Surrogate-model predictions for materials that may not exist (not first-principles results).

## Ag4PSb (C2/m)
ML-r²SCAN results
interband contribution to ε2 at 0.75 eV: 26